# Properties predicted by machine learning for real and hypothetical materials

With ML-DFT (r2SCAN), we obtain for amorphous Ge40S32Te28 (remark: a learned potential made the glass) an εs of 16.4. With ML-DFT (r2SCAN), we obtain for amorphous Si51Al34Hf15 oxynitride with 35% N (remark: a learned potential made the glass) an εs of 9.0. With ML-DFT (r2SCAN), we obtain for amorphous Si₀.₅Hf₀.₃Al₀.₂O₀.₉₇N₀.₆₂ (remark: a learned potential made the glass) an εs of 10.9. Calculations on amorphous (ZnO)₀.₈₁(In₂O₃)₀.₁₀₁(Al₂O₃)₀.₀₈₉ with ML-DFT (r2SCAN) (remark: a learned potential made the glass) yield an εs of 12.4. Calculations on amorphous Hf₃₀Ga₁₅Te₅₅ with ML-DFT (r2SCAN) (remark: a learned potential made the glass) yield an εs of 19.2. Calculations on amorphous N74Te26 oxide with ML-DFT (r2SCAN) (remark: a learned potential made the glass) yield an εs of 12.4. Calculations on amorphous Si₀.₈₂Al₀.₁₈O₀.₅₇₁N₀.₈₉₃ with ML-DFT (r2SCAN) (remark: a learned potential made the glass) yield an εs of 7.49. Calculations on amorphous Ge₁₉Sb₃₆Se₄₅ with ML-DFT (r2SCAN) (remark: a learned potential made the glass) yield an εs of 25.2. Calculations on amorphous (K₂O)₀.₇₂(B₂O₃)₀.₂₂(Sc₂O₃)₀.₀₆ with ML-DFT (r2SCAN) (remark: a learned potential made the glass) yield an εs of 8.6. With ML-DFT (r2SCAN), we obtain for amorphous (GeO₂)₀.₆(ZrO₂)₀.₄ (remark: a learned potential made the glass) an εs of 11.7. With ML-DFT (r2SCAN), we obtain for amorphous As32P55Sb13 (remark: a learned potential made the glass) an εs of 19.9. Calculations on amorphous (SiO₂)₀.₆₄₈(CaO)₀.₂₅₃(B₂O₃)₀.₀₉₉ with ML-DFT (r2SCAN) (remark: a learned potential made the glass) yield an εs of 5.90. Calculations on amorphous Ag₄₇As₂₄Se₂₉ with ML-DFT (r2SCAN) (remark: a learned potential made the glass) yield an εs of 21.8. Calculations on amorphous (Bi₂O₃)₀.₄₀₈(ZrO₂)₀.₅₉₂ with ML-DFT (r2SCAN) (remark: a learned potential made the glass) yield an εs of 25.4. With ML-DFT (r2SCAN), we obtain for amorphous Sc₀.₅₃Ba₀.₄₇O₀.₉₆₈N₀.₁₉₈ (remark: a learned potential made the glass) an εs of 18.2. Calculations on amorphous Ge23Sb18As22S37 with ML-DFT (r2SCAN) (remark: a learned potential made the glass) yield an εs of 16.9.